Estimates, from a fitted model

Table. ML-estimated average atomic volume [Å³].
Cu3BiBS6 is 18.6
MgGa4Ru intermetallic is 16.6
K3IF2 is 26
Cs2CoH2OF5 is 16.4
Mg2Mn7NiS8O27 is 12.8
AlAs3N3Br3Cl6 is 27
EuH4NO8Se2 is 11.8
Rb2ZnH12Te2O14 is 11.1
NNiSr is 17.2
CaZnP2O7 is 11.6
In0.8Tl0.2N0.81O0.16 is 16.0
dysprosium gold fluoride Dy2Au5F21 is 15.3
Cd7H2O22S2V4 is 12.7
Ba4NaNb3O12 is 14.3
Ta2Sb3Ag3Se8 is 25
PrSiGa is 21
C4H6Cl2Br2OV is 15.0
B4P4C3O16 is 11.8
zirconium cobalt nitride Zr3Co2N is 15.3
barium gallium antimonide Ba5Ga4Sb6 is 34
K2FeP2Pd6 is 18.4
ordered Ge0.5Si1.5Mn is 13.2
Ce2BiNi intermetallic is 27
CsYbSiTe4 (P21) is 36